Estimates from a network trained on simulations:

formula, symmetry, method, result
Ta2OsB2, P4/mnc, ML-DFT (PBEsol), bulk resistivity at room temperature 53 μΩ·cm
Y2Zn9Fe2Co9Ir16, P-6m2, ML-r2SCAN meta-GGA, shear modulus 80 GPa